Machine-learning estimates, not calculations

AlN (space group P63mc), Fe migration by the interstitial mechanism, wurtzite, charge +3 by ML-r²SCAN → migration barrier 2.01 eV
monoclinic HfO2 (space group P21/c), B on Hf's site next to a vacancy of Hf by ML-estimated HSE → E_b (positive means attraction) for Fermi level at the host's own trapped hole's level -0.03 eV
zinc-blende indium phosphide, pair made of a copper-on-indium substitution and interstitial manganese by ML-HSE → E_b (positive means attraction) for Cu_In⁻² + Mn_i⁺¹ -> (Cu_In–Mn_i)⁻¹ 1.22 eV
monoclinic gallium(III) oxide, pair made of a molybdenum-on-gallium substitution and an oxygen interstitial by estimated HSE → E_b (positive means attraction) for Mo_Ga⁰ + O_i⁰ -> (Mo_Ga–O_i)⁰ 1.49 eV
2H-molybdenum disulphide (space group #194), pair made of a tin-on-molybdenum substitution and a molybdenum vacancy defect by ML-HSE → E_b (positive means attraction) for n-type limit, E_F = E_c -0.37 eV
rutile tin dioxide, interstitial manganese diffusion, charge state +4 by ML-predicted r²SCAN → migration barrier 1.04 eV
C (space group Fd-3m), vacancy of C next to interstitial F by ML-predicted HSE → E_b (positive means attraction) for Vac_C⁰ + F_i⁻¹ -> (Vac_C–F_i)⁻¹ 4.2 eV
wurtzite gallium nitride, pair made of an arsenic-on-nitrogen substitution and a potassium-on-gallium substitution by surrogate HSE (remark: shallow levels aren't counted) → (+1/0) donor level above the valence band 0.9 eV
ZrO2 (space group P21/c), Al migration by the interstitial mechanism, monoclinic, charge +3 by ML-predicted r²SCAN → migration barrier 2.25 eV
zinc-blende Si0.5Ge0.5 (space group #216), pair made of a nitrogen-on-silicon substitution and a nickel-on-silicon substitution, alloy in an ordered configuration by estimated HSE (remark: shallow levels aren't counted) → (-1/-2) double acceptor level above the valence band 1 eV
ZB gallium arsenide, pair made of a copper-on-gallium substitution and a magnesium-on-gallium substitution by ML-estimated HSE → E_b (positive means attraction) for Cu_Ga⁰ + Mg_Ga⁻¹ -> (Cu_Ga–Mg_Ga)⁻¹ 0.07 eV
corundum aluminum oxide, interstitial gold diffusion, charge state +2 by ML-estimated r²SCAN → migration barrier 1.92 eV
ordered Hf0.5Zr0.5O2 (space group #7), pair made of a boron-on-hafnium substitution and an iron-on-zirconium substitution, alloy in an ordered configuration by ML-HSE → E_b (positive means attraction) for B_Hf⁺² + Fe_Zr⁺¹ -> (B_Hf–Fe_Zr)⁺³ 0.42 eV
c-silicon, pair made of a tellurium substitutional and interstitial sodium by ML-HSE → E_b (positive means attraction) for neutral defects 0.41 eV
4H-SiC (space group P63mc), Cl on C's site next to interstitial Fe by surrogate HSE → E_b (positive means attraction) for E_F = E_v + E_g/2 -0.23 eV
h-boron nitride, pair made of a boron vacancy defect and interstitial copper by surrogate HSE (remark: shallow levels aren't counted) → (-1/-2) double acceptor level above the valence band 4.53 eV
2H-tungsten diselenide, pair made of a rhenium-on-tungsten substitution and interstitial cobalt by estimated HSE → E_b (positive means attraction) for Re_W⁰ + Co_i⁰ -> (Re_W–Co_i)⁰ 0.5 eV
hexagonal lanthana, interstitial silicon diffusion, charge state +2 by ML-predicted HSE → migration barrier 1.52 eV
Ge (space group Fd-3m), Sn migration by the interstitial mechanism, diamond-cubic, charge +1 by ML-predicted HSE → migration barrier 1.05 eV
2H-tungsten disulfide (space group #194), pair made of a niobium-on-tungsten substitution and a silicon-on-sulfur substitution by ML-estimated HSE → E_b (positive means attraction) for neutral defects 0.2 eV
quartz (silica) (space group #154), pair made of a silicon vacancy defect and interstitial carbon by estimated HSE → E_b (positive means attraction) for Vac_Si⁰ + C_i⁰ -> (Vac_Si–C_i)⁰ 6.48 eV
rutile titanium dioxide, pair made of a fluorine-on-oxygen substitution and a molybdenum-on-titanium substitution by estimated HSE → E_b (positive means attraction) for F_O⁰ + Mo_Ti⁰ -> (F_O–Mo_Ti)⁰ -0.02 eV
rutile germania, pair made of an antimony-on-germanium substitution and interstitial chlorine by ML-predicted HSE → E_b (positive means attraction) for neutral defects 1.99 eV
rhombohedral perovskite LAO, pair made of a gallium-on-lanthanum substitution and a nitrogen-on-oxygen substitution by ML-estimated HSE → E_b (positive means attraction) for neutral defects 0.44 eV
zinc-blende ZnS, zinc-vacancy-assisted migration of zinc-site zirconium, charge state 0 by ML-estimated r²SCAN → migration barrier 1.59 eV
tetragonal SrTiO3 (space group I4/mcm), P on Ti's site next to Ta on Ti's site by ML-HSE (remark: shallow levels aren't counted) → (+2/0) transition level below the conduction band 0.12 eV
InGaZnO4 (space group P2/m), Na on In's site next to a vacancy of Ga, an ordered alloy by ML-estimated HSE (remark: shallow levels aren't counted) → (+1/0) donor level above the valence band 0.28 eV
In2O3 (space group Ia-3), Mo migration by the interstitial mechanism, bixbyite, charge +3 by ML-r²SCAN → migration barrier 1.74 eV
CuAu-I ordered In0.5Ga0.5As, pair made of interstitial sodium and interstitial nickel, alloy in an ordered configuration by ML-predicted HSE → E_b (positive means attraction) for Na_i⁺¹ + Ni_i⁰ -> (Na_i–Ni_i)⁺¹ 0.13 eV
B4 zinc oxide, pair made of an arsenic-on-oxygen substitution and a magnesium-on-zinc substitution by ML-predicted HSE → E_b (positive means attraction) for As_O⁰ + Mg_Zn⁰ -> (As_O–Mg_Zn)⁰ -0.11 eV
zinc-blende gallium antimonide, gallium-vacancy-assisted migration of gallium-site hafnium, charge state +4 by surrogate r²SCAN → migration barrier 1.91 eV